Values estimated by a neural network for possibly hypothetical materials (not calculations).

ML-r2SCAN gives dilute-limit Cu incorporation in bcc Ta an enthalpy of solution from the pure element of 0.69 eV. ML-r2SCAN+U gives K2Mn(SO4)F3 (space group P21/c) a hole effective mass mp* of 8.5 m_0. ML-r2SCAN predicts that Nb3As24N6O17 (space group Amm2) has an electrical resistivity at 300 K of 94 μΩ·cm. ML-PBEsol predicts that lanthanum thallium gallium silicide (La6TlGaSi4) (space group F-43m) has an electrical resistivity at 300 K of 143 μΩ·cm. ML-r2SCAN+U predicts that Pb3FeTa2O9 (space group C2/m) has an electron effective mass of 0.55 m_0. an ML model of the study of adsorption in HSE06+D4 (starting from r2SCAN's structures) predicts that the (105) surface of Ga2PbGeSi4 (space group I-4) has a ΔE_ads of O (HSE06-D4) of -0.87 eV. ML-r2SCAN with HSE06's shift gives glassy Al36.2Na6.4O57.4 (remark: a learned potential made the glass; this method failed a lab check) a predicted optical gap E_opt from Tauc extrapolation of 5.33 eV. ML-HSE06 predicts that a native F interstitial (F_i) in strontium gallium fluoride (SrGaF5) (space group P212121) (remark: further charges may be stable) has a (+/0) level relative to the valence band maximum of 1.36 eV. ML-r2SCAN+U gives NiPt(BO3)2 (space group R-3) a predicted band gap of 2.64 eV. ML-r2SCAN gives the (11-26) surface of calcium aluminum oxide (CaAl2O4) (space group R-3) a surface energy of 1.44 J/m2. ML-r2SCAN+U gives KNaWMo2O10 (space group P1) (remark: without LO-TO splitting) a top zone-centre optical mode of 997 cm-1. ML-r2SCAN predicts that calcium palladium silicide (CaPdSi) (space group Pnma) has a plasma energy ħω_p of 3.90 eV. ML-r2SCAN with HSE06's shift predicts that glassy GeTeSe (atomic ratio Ge:Te:Se = 20:72:8) (remark: a learned potential made the glass; this method failed a lab check) has a predicted optical gap E_opt from Tauc extrapolation of 0.67 eV. ML-r2SCAN gives potassium magnesium fluoride (K3Mg2F7) (space group I4/mmm) a bulk modulus of 60 GPa. ML-r2SCAN+rVV10 with HSE06 band edges gives Fm-3m PbTe(111) on Fd-3m C(111) a valence band offset (PbTe relative to C) of 1.07 eV. ML-HSE06 + SOC predicts that In0.3125Ga0.6875As/In0.3125Al0.5625Ga0.125As on InP(110) (remark: this method failed a lab check) has a valence band offset (In0.3125Ga0.6875As relative to In0.3125Al0.5625Ga0.125As) of 0.29 eV. ML-G0W0 with spin-orbit coupling gives Be2Ga2Si3Ag4S9 (space group I-4) a predicted band gap of 2.51 eV. ML-r2SCAN+rVV10 gives Pt3Sn(111) on a TaN-ended ε-Fe2N-type Ta2N(10−11) substrate (remark: this method failed a lab check) a reversible work per unit area to separate the interface into two free surfaces of 2.98 J/m2. ML-r2SCAN and r2SCAN+rVV10 predicts that Ge(SeO4)2 (space group C2/c) has an electronic dielectric constant of 2.90. ML-r2SCAN gives KNaVSbO6 (space group C2/c) a ΔEf of -2.13 eV/atom. ML-HSE06 predicts that glassy Si27.5Mg8.7O63.8 (remark: a learned potential made the glass) has a predicted band gap Eg including band-tail states of 5.60 eV. ML-PBEsol gives molybdenum cobalt nitride (Mo4Co2N) (space group Fd-3m) a bulk modulus of 308 GPa. ML-DD-RSH-CAM gives a native At interstitial (At_i) in Na6CdAt8 (space group Fm-3m) (remark: further charges may be stable) a (0/-) level relative to the valence band maximum of 2.07 eV. ML-r2SCAN on a learned potential's paths predicts that vacancy-mediated Pr self-diffusion in PrAsO4 (space group I41/amd) (ion charge: 2, path: the easiest) has a migration barrier Em of 2.29 eV.